1. rhombohedral calcium scandium oxide (Ca<sub>3</sub>Sc<sub>4</sub>O<sub>9</sub>) [R-3m], indium replacing scandium: ML-DD-RSH-CAM (remark: further charges may be stable) trap level E<sub>t</sub> − E<sub>v</sub> (0/1-) 5.71 eV
2. orthorhombic SrAgAsO<sub>4</sub> [Cmcm], lithium replacing strontium: ML-r2SCAN with HSE06 band edges (remark: further charges may be stable) trap level E<sub>t</sub> − E<sub>v</sub> (0/1-) 1.18 eV
3. monoclinic lithium aluminum nitride (Li<sub>3</sub>AlN<sub>2</sub>) [P2<sub>1</sub>/c], nitrogen on the aluminum site: ML-HSE06 (remark: further charges may be stable) trap level E<sub>t</sub> − E<sub>v</sub> (0/1-) 2.33 eV
4. orthorhombic GdY<sub>9</sub>SbMo<sub>5</sub>O<sub>27</sub> [Imma], niobium replacing molybdenum: ML-HSE06 (remark: further charges may be stable) trap level E<sub>t</sub> − E<sub>v</sub> (0/1-) 1.16 eV
5. triclinic calcium magnesium tin selenide (Ca<sub>2</sub>MgSn<sub>3</sub>Se<sub>6</sub>) [P1], tantalum replacing calcium: ML-r2SCAN+rVV10 with HSE06 band edges (remark: further charges may be stable) trap level E<sub>t</sub> − E<sub>v</sub> (0/1-) 0.78 eV
6. BaTe [Fm-3m], N on Te's site: ML-DD-RSH-CAM (remark: further charges may be stable) trap level E<sub>t</sub> − E<sub>v</sub> (0/1-) 1.89 eV
7. K2UPuN4 [P2/m], interstitial Cu: ML-r2SCAN with HSE06 band edges (remark: further charges may be stable) trap level E<sub>t</sub> − E<sub>v</sub> (0/1-) 1.95 eV
8. cubic intermetallic PaCoSn [F-43m], nickel replacing cobalt: ML-DD-RSH-CAM (remark: further charges may be stable) trap level E<sub>t</sub> − E<sub>v</sub> (0/1-) 0.40 eV